Every entry in this file is a machine-learned estimate of what the listed functional would return, not a calculated or measured result. Some random noise has been added.

Evaluating the neutral-state binding energy for the nearest-neighbour pair of an extra Mn atom between lattice sites and an extra Ag atom between lattice sites in CaF2 (Fm-3m) with ML-predicted HSE06 gives 0.1 eV.
For the defect-pair binding energy of Pt at an interstitial site and the V_Sb defect side by side in GaSb (F-43m) (remark: all defects neutral), ML-predicted HSE06 yields 2.8 eV.
If ML-predicted HSE06 is used for an interstitial Fe atom in the first coordination shell of substitutional Y on the La site in hexagonal La2O3, the resulting neutral-pair binding energy is 1.0 eV.
The ML-predicted HSE06 number for the neutral binding energy (referenced to the two isolated neutral defects, positive if pairing is favoured) of the Zn-on-Ti substitution adjacent to Zn on the Ti sublattice in TiO2 (I41/amd) is -0.4 eV.
For the Bi_Sc substitutional defect in the first coordination shell of an interstitial Zn atom in Sc2O3, the neutral binding energy (referenced to the two isolated neutral defects, positive if pairing is favoured) expected from ML-predicted HSE06 is about 0.9 eV.
With the ML-predicted HSE06 functional, the neutral-state binding energy for the nearest-neighbour configuration of the V_O defect and Ge substituting for Ti in SrTiO3 works out to 0.6 eV.
The binding energy (separated minus paired, all defects neutral) obtained with ML-predicted HSE06 for substitutional Br on the S site immediately neighbouring Ga occupying one Mo site in MoS2 (P63/mmc) is 1.60 eV.
If you need the pair binding energy (energy of the isolated neutral defects minus that of the neutral pair) for one Zr atom in an interstitial position and W at an interstitial site on neighbouring sites in bixbyite In2O3, ML-predicted HSE06 gives about -0.11 eV.
The value we adopt for the ML-predicted HSE06 pair binding energy of substitutional Cr on the B site paired with Sn at a site normally held by B at nearest-neighbour distance in cubic BN (remark: all defects neutral) is 0.0 eV.
The value we adopt for the ML-predicted HSE06 pair stabilization energy (energy saved by combining two neutral defects into a neutral complex) of Mg substituting for Ge paired with a vacancy left by a missing Ge atom at nearest-neighbour distance in GeO2 (P3121) is about 2.8 eV.
The pair binding energy for a pair of adjacent defects in ZrSiO4 comprising the S interstitial and one La atom in place of a host Zr atom (remark: all defects neutral), according to ML-predicted HSE06, is 1.04 eV.
Property: binding energy (separated minus paired, all defects neutral); system: a single Be atom replacing In and a single O vacancy in adjacent positions in the bixbyite In2O3 lattice; ML-predicted HSE06 value: 3.2 eV.
The binding energy (drop in energy from two distant neutral defects to one neutral pair) that ML-predicted HSE06 assigns to an added Cl atom on top of the layer as a nearest neighbour of a single F atom replacing S in monolayer WS2 is 2.0 eV.
The binding energy (cost of moving the two defects far apart, all species neutral) for ZnS (F-43m) with the Li_Zn substitutional defect sitting right next to an interstitial vanadium atom, according to ML-predicted HSE06, is 4.1 eV.
For the binding energy (neutral pair relative to its separate neutral parts, positive if bound) of a pair of adjacent defects in Sc2O3 (Ia-3) comprising a single Bi atom replacing O and the S_O substitutional defect, ML-predicted HSE06 yields 0.37 eV.
Here the pair binding strength (energy by which the neutral pair lies below its separate neutral constituents) for Cr occupying one Al site next to an extra Cl atom between lattice sites in zinc-blende AlAs is given by ML-predicted HSE06 as about 0.80 eV.
The short answer is that the ML-predicted HSE06 defect-defect binding energy for a single Nb atom replacing Ge adjacent to S at an interstitial site in quartz-type GeO2 (remark: all defects neutral) is 3.4 eV.
The short answer is that the ML-predicted HSE06 binding energy (cost of moving the two defects far apart, all species neutral) for bixbyite Sc2O3 with the Au_i defect sitting right next to a single Co interstitial is 3.7 eV.
